Estimates, from a fitted model

Columns: ML-estimated θ_D [kelvins]; ML-estimated hardness [GPa]
C2/m Rh3Ca4C5 is 330 4.90
Dy2Si9B36C is 870 21.5
As2EuGe2 is 250 4.23
P63/mmc AlCaSb is 280 2.72
IrCoCr2Li2Si2 is 440 6.3
SnAsS is 230 0.99
RbAs3Ge3 is 200 2.53
Al2Mg is 440 1.88
Co6Nb6C is 410 13.0
P63/mmc Hf3Ge0.25Si0.75C2 is 450 6.2
CaPt13 is 240 1.79
Sr3Li2CaFeAs4 is 270 3.63
RhLa3 is 140 1.49
ZnCoF4 is 420 2.81
ZrIr0.4GeRh0.6 is 330 7.4
Sn2Ba3V4P6 is 290 4.37
OsMgHo4 is 210 2.68
I222 SnAg2MgS4 is 220 1.87
Mo2CdNd2 is 210 2.66
CsSn6TaS8Co9 is 350 5.9
LaPPd3 is 230 4.18
Zr6Sb2Ru is 300 6.8
I4mm VBa4AsO is 170 2.14
Pd2CdSb is 170 2.48
Ru3Zr3HfP3C10 is 510 13.4
Ir2GaSc is 360 8.3
Al0.3Sn0.7 is 240 1.68
TaMg2NdN4 is 450 10.8
Al2NiRu is 530 6.8
Fe4Ba6As3P12 is 310 4.90
SrMgTe2 is 220 1.78
Pb2Sn3Ba3K8O14 is 300 3.15